{"compound": "CrF4V", "space_group": "C2/m", "method": "ML-HSE06", "predicted band gap [eV]": 2.4}